Estimated by a model fitted to DFT

Q: What does ML-HSE06 give for carbon replacing an yttrium atom paired with an extra, interstitial iron atom in bixbyite Y2O3?
A: The binding energy of the neutral pair is 2.4 eV.

Q: What does ML-estimated HSE06 give for the Cu_i-O_i complex in monoclinic ZrO2 (P21/c)?
A: The binding energy of the +3 complex is -0.05 eV.

Q: What does ML-estimated HSE06 give for Re on Hf's site next to Sr on Zr's site in HfZrO4 (Pc) (an ordered alloy)?
A: The binding energy, neutral complex from neutral partners is 4.88 eV.

Q: What does ML-HSE06 give for the Cr_i defect as a nearest neighbour of a vacant As site in cubic BAs (F-43m)?
A: The binding energy (positive if they attract) (v_As(-1) + Cr_i(+1) → v_As–Cr_i(0)) is 2.86 eV.

Task: estimate the ML-estimated HSE06 result for one Zn atom in place of a host B atom paired with the Sn_B substitutional defect at nearest-neighbour distance in BN (F-43m).
Answer: binding energy for Sn_B(-1) + Zn_B(-1) → Sn_B–Zn_B(-2) -0.16 eV

Task: estimate the estimated HSE06 result for a single B atom replacing Mg directly beside Re occupying one Mg site in MgO (Fm-3m).
Answer: energy gain upon B_Mg(+1) + Re_Mg(+1) → B_Mg–Re_Mg(+2) 0.44 eV

Q: What does ML-estimated HSE06 give for one B atom in place of a host Si atom directly beside Pt at a site normally held by C in 4H-SiC?
A: The binding energy evaluated at mid-gap is 2.06 eV.

Q: What does estimated HSE06 give for the 1NN complex of Ge occupying one Hf site with an extra H atom between lattice sites in HfSiO4 (I41/amd)?
A: The fixed-charge binding energy for Ge_Hf(-2) + H_i(-1) → Ge_Hf–H_i(-3) is -0.23 eV.

Q: What does ML-predicted HSE06 give for Be on Zn's site next to W on In's site in crystalline InGaZnO4, with Ga and Zn ordered in rows?
A: The binding energy (positive if they attract) (between neutral defects) is 0.02 eV.

Task: estimate the surrogate HSE06 result for a complex of Cl at a site normally held by O and one I atom in place of a host O atom at nearest-neighbour separation in bixbyite In2O3.
Answer: complex binding energy with E_F at the host's own trapped hole's level -0.61 eV

Q: What does ML-estimated HSE06 give for a nearest-neighbor pair of interstitial N and N replacing an O atom in monoclinic HfO2?
A: The energy released by the reaction N_O(-1) + N_i(+2) → N_O–N_i(+1) is 1.96 eV.

Q: What does ML-estimated HSE06 give for a complex of a Fe atom at an interstitial site and an extra, interstitial Ga atom in wurtzite GaN?
A: The binding energy (positive if they attract) (Fe_i(0) + Ga_i(+1) + e⁻ → Fe_i–Ga_i(0)) is 0.96 eV.

Task: estimate the ML-estimated HSE06 result for the F_i-Ni_i pair in silicon.
Answer: binding energy of the neutral pair 0.21 eV

Task: estimate the estimated HSE06 result for the first-neighbour pair formed by an extra Cu atom between lattice sites and an extra N atom between lattice sites in quartz-type GeO2.
Answer: binding energy, neutral complex from neutral partners 3.55 eV

Q: What does ML-predicted HSE06 give for a complex of Al on the Sc site and B in place of one Sc atom in cubic Sc2O3?
A: The fixed-charge binding energy (q = -3) is 0.4 eV.

Task: estimate the surrogate HSE06 result for substitutional Ag on the Al sublattice paired with an O_N substitution in wurtzite AlN.
Answer: fixed-charge binding energy for Ag_Al(-2) + O_N(+1) → Ag_Al–O_N(-1) 2.02 eV

Q: What does ML-predicted HSE06 give for Se on As's site next to Si on Ga's site in zinc-blende GaAs?
A: The pair binding energy (Se_As(+1) + Si_Ga(+1) → Se_As–Si_Ga(+2)) is -0.57 eV.

Task: estimate the estimated HSE06 result for the nearest-neighbour configuration of the C interstitial and one In atom in place of a host C atom in C (Fd-3m).
Answer: binding energy for all-neutral constituents 3.33 eV

Q: What does ML-estimated HSE06 give for Ca at a W site next to P on the Se site in 2H-WSe2 (P63/mmc)?
A: The Fermi-level-dependent binding energy at the valence band's top is 0.85 eV.

Task: estimate the ML-HSE06 result for one O atom in place of a host S atom adjacent to substitutional Si on the Mo site in molybdenite (MoS2) (P63/mmc).
Answer: association energy for O_S(0) + Si_Mo(-2) → O_S–Si_Mo(-2) 0.22 eV

Q: What does surrogate HSE give for Si on N's site next to interstitial vanadium (V, which isn't a vacancy) in β-Si3N4 (P63/m)?
A: The E_b for Si(N)′ + vanadium(i)′ → (Si(N)-vanadium(i))′′ (isolated defects minus complex) is 0.88 eV.

Q: What does ML-predicted HSE06 give for nitrogen replacing an oxygen atom paired with interstitial carbon in α-quartz SiO2?
A: The reaction energy gain for N_O(-1) + C_i(0) → N_O–C_i(-1) is 1.4 eV.

Task: estimate the surrogate HSE06 result for the nearest-neighbour configuration of a single B atom replacing Cd and the Ag_Cd substitutional defect in zinc-blende CdTe (F-43m).
Answer: binding energy with the Fermi level at the valence band's top 0.2 eV

Task: estimate the estimated HSE06 result for Si on As's site next to interstitial K in zinc-blende AlAs.
Answer: complex binding energy, Si_As(-1) + K_i(+1) → Si_As–K_i(0) 0.5 eV

Q: What does ML-predicted HSE06 give for a complex of a vacancy on the O site and a Cl_i interstitial in anatase TiO2 (I41/amd)?
A: The binding energy when E_F lies at the host's own trapped hole's level is 0.21 eV.

Q: What does ML-predicted HSE06 give for the Li interstitial as a nearest neighbour of Ga on the Al sublattice in alpha-Al2O3 (R-3c)?
A: The binding energy (positive if they attract) (Fermi level at the conduction band's bottom) is 0.93 eV.

Task: estimate the estimated HSE06 result for In in place of one Zn atom beside C substituting for Zn in zinc-blende ZnTe.
Answer: binding energy of the +3 complex -0.38 eV

Task: estimate the ML-predicted HSE06 result for an interstitial Cu atom with B at a site normally held by Be as its nearest neighbour in wurtzite BeO.
Answer: binding energy evaluated at the valence band's top -1.32 eV

Q: What does ML-HSE06 give for a complex of interstitial C and substitutional Hf on the Si site at nearest-neighbour separation in orthorhombic Si2N2O?
A: The complex binding energy with E_F at the valence band's top is 0.58 eV.

Task: estimate the ML-predicted HSE06 result for a single P atom replacing O paired with a single Nb atom replacing Zn at nearest-neighbour distance in wurtzite ZnO.
Answer: fixed-charge binding energy for Nb_Zn(+2) + P_O(-1) → Nb_Zn–P_O(+1) 1.55 eV

Task: estimate the ML-predicted HSE06 result for a nearest-neighbor pair of an extra, interstitial Se atom and a Be atom at an interstitial site in zinc-blende ZnSe.
Answer: binding energy (positive if they attract) (between neutral defects) 0.78 eV

Task: estimate the ML-estimated HSE06 result for the F-on-As substitution immediately neighbouring a single F atom replacing As in CuAu-I ordered InGaAs2 (P-4m2) (an ordered alloy).
Answer: neutral complex dissociation energy 0.99 eV